BaSrIr (F-43m, no. 216), (110) slab by ML-r2SCAN meta-GGA → H adsorption energy (r2SCAN) -0.9 eV
Al4B6O15 (R3), Be on B's site, in the growth that favours it most by ML-r²SCAN with HSE06 band edges (remark: further charges may be stable) → formation energy ΔEf with the Fermi level at the center of the bandgap 0.4 eV
rhombohedral SrNiF6(11-20) on a cubic GaAs(111)A substrate, fit 4 by ML-r²SCAN+rVV10 with HSE06 band edges → valence band step from GaAs to SrNiF6 -3.2 eV
Li2MgAg11Sn2 (I4/m), Li migration by the interstitial mechanism, path: the easiest by ML-r²SCAN on a learned potential's paths → migration energy 0.3 eV
scandium silicon magnesium oxide glass (Si/(Sc+Si+Mg) = 0.31, Mg/(Sc+Si+Mg) = 0.2) by an ML model of a learned potential → mass density (ρ) 3.2 g cm⁻³
rock-salt NaH(100) on top of orthorhombic ZrTe5(010) by ML-r²SCAN+rVV10 (remark: this method failed a lab check) → work of separation (WoS) 0.2 J m-2
Rb6Sr2PdW3S12 (P1, no. 1) by ML-HSE06 hybrid DFT → ε∞ 4.3
Sr3Y2O6 (I4/mmm, no. 139) by ML-r2SCAN meta-GGA → εs 31